scandium sulphate in No. 148
functional: ML-r²SCAN
bulk elastic modulus: 45 GPa

Hf4Ni4Ir3 in C2/m
functional: ML-r²SCAN
bulk elastic modulus: 205 GPa

Fe6Mo2Pt3 in No. 8
functional: ML-GGA-PBEsol
bulk elastic modulus: 237 GPa

Sc7V14Sb4As8 in Cc
functional: ML-r²SCAN
bulk elastic modulus: 113 GPa

Ca4OF6 in No. 137
functional: ML-r²SCAN
bulk elastic modulus: 84 GPa

CaN in No. 12
functional: ML-r²SCAN
bulk elastic modulus: 61 GPa

Gd2ZnTiO6 in P21/c
functional: ML-r2SCAN+U
bulk elastic modulus: 180 GPa

Y3BeGaTe7 in No. 173
functional: ML-r²SCAN
bulk elastic modulus: 40 GPa

Mg7YO8 in Fm-3m
functional: ML-r2SCAN+rVV10
bulk elastic modulus: 157 GPa

CaTi2Na in No. 194
functional: ML-GGA-PBEsol
bulk elastic modulus: 28 GPa

PtGeAsTe in R-3
functional: ML-r2SCAN+rVV10
bulk elastic modulus: 78 GPa

Be2GeSiGaN5 in No. 5
functional: ML-r²SCAN
bulk elastic modulus: 219 GPa

Ni4PtMg5 in No. 123
functional: ML-r²SCAN
bulk elastic modulus: 111 GPa

CaMnIn3Co2Ge5 in No. 119
functional: ML-r²SCAN
bulk elastic modulus: 77 GPa

TaCrPt6 in No. 123
functional: ML-r²SCAN
bulk elastic modulus: 256 GPa

LaPd2 in No. 180
functional: ML-GGA-PBEsol
bulk elastic modulus: 105 GPa